A fitted model's guesses (not simulated directly).

We ran ML-DFT (r2SCAN) on a purple plague/gallium nitride (10-10) Schottky junction and found that its interfacial energy is 0.78 J/m2.
We ran ML-DFT (r2SCAN) on YSn3 on CdZnTe2(110) and found that its interfacial energy is -0.09 J/m2.
When a ScZn₁₂/AlGaSb₂ (110) Schottky junction is calculated with ML-DFT (r2SCAN), the interfacial energy is 0.69 J/m2.
When a nickel disilicide/zinc oxide (000-1) Schottky junction is calculated with ML-DFT (r2SCAN), the interfacial energy is -1.37 J/m2.
When Ga on CdZnTe2(110) is calculated with ML-DFT (r2SCAN), the interfacial energy is 0.54 J/m2.
We ran ML-DFT (r2SCAN) on a tantalum trialuminide/c-BN (001) Schottky junction and found that its interfacial energy is 3.19 J/m2.
When YPb2 on Si(111), with segregated Ba is calculated with ML-DFT (r2SCAN), the interfacial energy is 0.14 J/m2.
When a rhodium silicide/N-terminated diamond (001) Schottky junction is calculated with ML-DFT (r2SCAN), the interfacial energy is 3.59 J/m2.
When a Nb₃Te/silicon (001) Schottky junction, with interfacial H is calculated with ML-DFT (r2SCAN), the interfacial energy is 0.60 J/m2.
We ran ML-DFT (r2SCAN) on a gadolinium monosilicide/InAlP₂ (110) Schottky junction and found that its interfacial energy is -0.40 J/m2.
We ran ML-DFT (r2SCAN) on a V₂B₃/AlGaSb₂ (001) Schottky junction and found that its interfacial energy is 1.67 J/m2.
We ran ML-DFT (r2SCAN) on an yttrium monosilicide/cadmium sulfide (0001) Schottky junction and found that its interfacial energy is -1.85 J/m2.
When a Zr₃Fe/InAlAs₂ (001) Schottky junction is calculated with ML-DFT (r2SCAN), the interfacial energy is -0.57 J/m2.
When a Pt₂Ge/cadmium telluride (001) Schottky junction is calculated with ML-DFT (r2SCAN), the interfacial energy is 0.67 J/m2.
We ran ML-DFT (r2SCAN) on a PtIn₂/cadmium telluride (001) Schottky junction and found that its interfacial energy is 0.71 J/m2.
We ran ML-DFT (r2SCAN) on Ti5Ge3 on InAs(110) and found that its interfacial energy is 0.51 J/m2.
When an YPd₃/indium phosphide (001) Schottky junction is calculated with ML-DFT (r2SCAN), the interfacial energy is 0.06 J/m2.
When a diplatinum silicide/Ga₂AsP (110) Schottky junction is calculated with ML-DFT (r2SCAN), the interfacial energy is 0.78 J/m2.
We ran ML-DFT (r2SCAN) on LaSi2 on ZnO(10-10) and found that its interfacial energy is -2.70 J/m2.
We ran ML-DFT (r2SCAN) on a niobium monoxide/AlGaAs₂ (001) Schottky junction and found that its interfacial energy is -0.68 J/m2.
When Hf2Si on AlGaSb2(001) is calculated with ML-DFT (r2SCAN), the interfacial energy is 0.89 J/m2.
When a Zr₃Au/c-BN (110) Schottky junction is calculated with ML-DFT (r2SCAN), the interfacial energy is 2.52 J/m2.
When a scandium diboride/cadmium selenide (10-10) Schottky junction is calculated with ML-DFT (r2SCAN), the interfacial energy is 0.43 J/m2.
We ran ML-DFT (r2SCAN) on ScGa3 on Ga2AsP(110) and found that its interfacial energy is 0.56 J/m2.